compound & space group & system & method & remark & result \\
\hline
In$_{16}$BeZn$_{7}$Br$_{32}$ & C2/m & (10$\bar{1}$) facet & ML-r2SCAN & - & VBM depth below vacuum 5.74 eV \\
hexagonal GdInO$_{3}$(10$\bar{1}$0)/orthorhombic Bi$_{2}$S$_{3}$(100) interface & - & - & ML-r²SCAN+rVV10 & this method failed a lab check & work per unit area to separate the interface into two free surfaces 0.68 J m⁻² \\
orthorhombic Gd$_{3}$NbO$_{7}$(100)/cubic SrO(100) interface & - & - & ML-r²SCAN+rVV10 & this method failed a lab check & work per unit area to separate the interface into two free surfaces 1.25 J m⁻² \\
Ti$_{3}$GeO$_{8}$ & C222 & (010) facet & ML-r²SCAN+U & - & surface energy γ 0.98 J m⁻² \\
Sc11CoGe2Te9 & C2/m & - & an ML model of the bands' velocities (r²SCAN, with PBEsol's spin-orbit correction) & - & unscreened plasma frequency ω$_{p}$ from the r²SCAN functional 1.43 eV \\
Cd$_{4}$BeNaKTe$_{6}$ & Pnma & - & ML-r²SCAN+rVV10 & - & CBM effective mass 0.188 m_e \\
Ag$_{2}$Na$_{2}$Se$_{3}$ & P2$_{1}$/c & (111) facet & ML-r²SCAN+rVV10 & - & surface energy γ 0.41 J m⁻² \\
Ca3BeS4 & C2 & - & ML-r2SCAN & - & static dielectric constant ε$_{0}$ 12.3 \\